Estimated by a model fitted to DFT

surrogate r2SCAN predicts that the 0 state of Co interstitial in germanium has a diffusion barrier of 0.14 eV.
ML-estimated HSE06 gives La on Hf's site next to P on O's site in monoclinic HfO2 (remark: shallow levels aren't counted) a +2/0 ionization level above the VBM of 2.59 eV.
ML-HSE06 predicts that vacancy-mediated Mo diffusion in SiC (space group F-43m) (3C, on Si's site, paired with a vacancy of Si, charge +1) has an energy barrier for diffusion (excluding formation) of 6.05 eV.
estimated HSE06 gives Si in place of one Hf atom paired with a F interstitial in Hf0.5Zr0.5O2 in hafnia's polar orthorhombic form, with Hf and Zr in alternate (001) planes a pair binding energy at total charge 0 of 0.82 eV.
surrogate HSE06 predicts that Hf on the Ge sublattice directly beside one S atom in place of a host O atom in quartz-type GeO2 (remark: shallow levels aren't counted) has a ε(+1/0) − E_V of 2 eV.
estimated HSE06 gives the Ta-on-In substitution adjacent to C occupying one O site in bixbyite In2O3 (space group Ia-3) (remark: shallow levels aren't counted) a ε(+1/0) measured down from the conduction band edge of 0.24 eV.
ML-HSE06 hybrid DFT gives a manganese interstitial defect paired with a vanadium interstitial defect in diamond cubic Si (space group Fd-3m, No. 227) a binding energy E_b (p-type limit, E_F = E_v, positive means attraction) of -0.2 eV.
surrogate HSE06 predicts that N substituting for P paired with Re at a site normally held by Ga at nearest-neighbour distance in zinc-blende GaP has a binding energy for N_P(0) + Re_Ga(+1) → N_P–Re_Ga(+1) of 0.2 eV.
ML-predicted HSE06 gives Be on Ga's site next to interstitial vanadium (V, which isn't a vacancy) in wurtzite GaN (space group P63mc) an association energy (neutral pair from neutral constituents, energy released on pairing) of 4 eV.
surrogate HSE06 gives La at a site normally held by Al in the first coordination shell of the Li interstitial in θ-Al2O3 (space group C2/m) a binding energy (positive if they attract) (La_Al(+1) + Li_i(+1) → La_Al–Li_i(+2)) of -0.1 eV.